We used a machine-learned model to estimate what the named method would give for every value below; these are not calculations or measurements. Some random noise has been added.

At the ML-predicted HSE06 level, the binding energy (drop in energy from two distant neutral defects to one neutral pair) for Sr at a site normally held by W adjacent to an added Na atom on top of the layer in monolayer WS2 is 2.13 eV.
The short answer is that the ML-predicted r2SCAN bulk-to-interface transfer energy (dopant energy at the best interface site minus that in the semiconductor) for Ga at a site normally held by Si located at the SiGe3(001)/amorphous Y0.9Hf0.1O1.55 boundary (remark: an idealized interface; a learned potential made the glass) is about 0.40 eV.
Evaluating the pair dissociation energy (energy needed to split the neutral pair into isolated neutral defects) for a complex of substitutional Zn on the Ge site and the Cu-on-Ge substitution at nearest-neighbour separation in SiGe with ML-predicted HSE06 gives 1.18 eV.
We report the ML-predicted HSE06 defect-defect binding energy for a substitutional Zr atom adjacent to a single W atom replacing Si in silicon (remark: all defects neutral) as about 2.4 eV.
Property: defect binding energy (pair and separate parts all uncharged, positive means bound); system: the 1NN complex of a single Nb interstitial with C occupying one Zn site in wurtzite ZnO; ML-predicted HSE06 value: 4.1 eV.
Result for a defect pair in Si (Fd-3m) with a substitutional Ag atom next to a single Cr atom replacing Si, ML-predicted HSE06 level, neutral-pair binding energy: about 0.40 eV.
Next is germanium with a single La atom replacing Ge sitting right next to substitutional F, where ML-predicted HSE06 puts the binding energy (separated minus paired, all defects neutral) at 3.6 eV.
[ML-predicted HSE06] The binding energy for ZrO2 (P21/c) containing a single Pd interstitial and Na substituting for Zr as nearest neighbours (remark: all defects neutral) is 6.6 eV.
Question: For RuAl(110) deposited over 10.1 atoms of Mg per square nanometre on ZrO2(111) (baddeleyite structure) (remark: this method failed a lab check: a work of adhesion's change between two substrates), what is the work of adhesion (energy per area to part the interface into relaxed surfaces, leaving the impurity where the energy is lower) in ML-predicted r2SCAN+rVV10? Answer: 1.6 J/m².
For the first-neighbour pair formed by Si substituting for Mo and one Te atom in place of a host S atom in bulk 2H-MoS2, the defect binding energy (pair and separate parts all uncharged, positive means bound) expected from ML-predicted HSE06 is about 0.20 eV.
